Estimates, from a fitted model

# ML-estimated polycrystalline Poisson's ratio; ML-estimated formation enthalpy [eV/atom]; ML-estimated bulk modulus [GPa]; ML-estimated mean atomic volume [Å³]
Bi2NbDyLa2Se10: 0.28, -1.31, 54, 26
Ba2DyPO6: 0.27, -3.37, 137, 14.2
C0.97O0.03: 0.18, -0.03, 159, 8.1
SrCo4O10Sn2: 0.31, -1.78, 177, 10.8
Nb0.42Zr0.58C0.87: 0.20, -0.95, 226, 12.8
magnesium lanthanum antimonide (Mg2.98La0.02Sb2): 0.33, -0.49, 38.5, 26
titanium niobium zirconium nitride (Ti4NbZr4N): 0.29, -0.46, 120, 18.4
lithium zinc selenide (Li2ZnSe2): 0.25, -1.21, 43.7, 19.5